Compound & Space group & Functional & Result \\
\hline
Na$_{3}$Sr$_{8}$Be$_{6}$As$_{3}$H$_{20}$ & C2, monoclinic & ML-r2SCAN shifted to the HSE06 gap & Δn (long-wavelength limit) 0.040 \\
P4/mmm MnPt(001) on Fddd BaAu2P4(001) & - & ML-r2SCAN+rVV10 & interface dipole -0.14 eV \\
Mg$_{3}$AlGa$_{2}$Cu$_{3}$ & P3, trigonal & ML-r²SCAN & DOS at E$_{F}$ 0.269 per eV per atom \\
La9Hf3B4Ru3 & P-1 & ML-r²SCAN & imaginary dielectric function ε$_{2}$(633 nm) 21.7 \\
Y$_{8}$Sn$_{3}$GeTe$_{4}$ & R$\bar{3}$m, rhombohedral & ML-r2SCAN+rVV10 & E$_{coh}$ (SOC) 4.91 eV/atom \\
CsLaTe$_{2}$O$_{8}$ & P2/c, monoclinic & ML-r2SCAN shifted to the HSE06 gap & optical anisotropy Δn (589 nm) 0.054 \\
PbS2 & P-1 & ML-r²SCAN & effective hole mass for density of states calculations 1.59 m_0 \\
MgFeON & Pca2$_{1}$, orthorhombic & ML-HSE & electronic polarizability 6.18 Å³ per formula unit \\
Al$_{3}$Fe$_{2}$Ag$_{3}$Sn$_{3}$Au$_{4}$ & C2, monoclinic & ML-r²SCAN & figure of merit ρ$_{0λ}$ 23.7 ×10⁻¹⁶ Ω m² \\
LaAg$_{3}$Se$_{3}$ & R$\bar{3}$, rhombohedral & ML-r²SCAN & hole eff. mass (c direction) 1.13 m_0 \\
LaRh$_{2}$GaCu & P4/nmm, tetragonal & ML-r²SCAN & lateral contraction ratio ν 0.389 \\
LuFeNi2 & Pmn21 & ML-r2SCAN+rVV10 & maximum local magnetic moment 2.96 μB \\